Approximate values: calculated results with some random noise added.

Entry for Li (interstitial) at the boundary between the Si0.5Ge0.5 layer and the underlying Si(110) (1.19×10¹⁴/cm²) (remark: the alloy is an ordered stand-in): approximate DFT-HSE06 energy change on moving from the main interface site to an interstitial site in the interface = 0.01 eV.
This section concerns Ga_Ge or Ga_Si at the Si0.5Ge0.5/Si(001) interface (1.69×10¹⁴/cm²) (remark: the alloy is an ordered stand-in), whose ΔE (substituting for Ge in bulk Si0.5Ge0.5, relative to the main interface site) in approximate DFT-r2SCAN is about -0.03 eV.
Entry for B in place of Ge or Si at the interface of Si0.75Ge0.25 on Si(110) (1.19×10¹⁴ per cm²) (remark: the alloy is an ordered stand-in): approximate DFT-r2SCAN ΔE (substituting for Ge in bulk Si0.75Ge0.25, relative to the main interface site) = -0.1 eV.
This section concerns Cd incorporated on Al or Ga sites at the Al0.25Ga0.75N/GaN(0001) heterojunction interface (2.85×10¹⁴/cm²), whose ΔE vs. main interface site (Ga site, GaN atomic layer 1) in approximate DFT-r2SCAN is 0.0 eV.
Going by approximate DFT-r2SCAN, the energy for Si-site substitution in the second atomic layer of Si with respect to the main interfacial site for S in place of Ge or Si at the interface of Ge on Si(001) (1.69×10¹⁴ per cm²) should be about 0.08 eV.
Approximate DFT-r2SCAN predicts the ΔE vs. main interface site (Ga site, In0.5Ga0.5As atomic layer 8) for substitutional Cd on the Al, Ga or In site at the In0.5Al0.5As/In0.5Ga0.5As(001) heterointerface (1.44×10¹⁴/cm²) to be -0.02 eV.
Turning to Be incorporated on Ga or In sites at the In0.5Ga0.5P/GaAs(001) heterojunction interface (1.56×10¹⁴/cm²), the approximate DFT-HSE06 ΔE (substituting for Ga in bulk In0.5Ga0.5P, relative to the main interface site) amounts to 0.3 eV.
Note that the approximate DFT-HSE06 E(interstitial in GaAs bulk) − E(main interface site) for H as an interstitial at the interface of Al0.5Ga0.5As on GaAs(001) (1.56×10¹⁴ per cm²) is about 0.05 eV.
Our approximate DFT-r2SCAN estimate of the ΔE (substituting for N in bulk GaN, relative to the main interface site) for P replacing N at the interface between In0.25Ga0.75N and the GaN(0001) substrate (2.85×10¹⁴/cm²) is about 0.44 eV.
For the substitutional impurity energy on the arsenic site in the second atomic plane of GaAs, referenced to the principal interface site for C replacing As at the interface between In0.25Ga0.75As and the GaAs(001) substrate (1.56×10¹⁴/cm²), the approximate DFT-r2SCAN value is 0.1 eV.
According to approximate DFT-r2SCAN, the substitutional impurity energy on the gallium site in the second atomic plane of GaAs, referenced to the principal interface site for Si incorporated on Al or Ga sites at the Al0.5Ga0.5As/GaAs(001) heterojunction interface (1.56×10¹⁴/cm²) equals -0.01 eV.
The predicted interstitial site energy in the bulk-like region of Si, referenced to the main interfacial site for Cu (interstitial) at the boundary between the Si0.75Ge0.25 layer and the underlying Si(110) (1.19×10¹⁴/cm²) (remark: the alloy is an ordered stand-in), using approximate DFT-HSE06, is 0.0 eV.
